Crystal; Space group; Method; Remark; Highest phonon wavenumber at q = 0 (without LO–TO splitting) [cm^-1]
CaGeSi2O7; C2, No. 5; ML-DFT-r2SCAN; without LO-TO splitting; 1063
TiRuSe; Pmn21; ML-DFT-r2SCAN; without LO-TO splitting; 296
YZrNbO6; P2/m, No. 10; ML-DFT-r2SCAN; without LO-TO splitting; 792
Ca2YRuO6; Pc, No. 7; ML-DFT-r2SCAN; without LO-TO splitting; 725